Formula; Theory; Remark; Electron Schottky barrier [eV]
hexagonal TaB2(10-12) on AgCd2AlS4(100) [Pmn21]; ML-r²SCAN+rVV10 with HSE06 band edges; this method failed a lab check; 0.66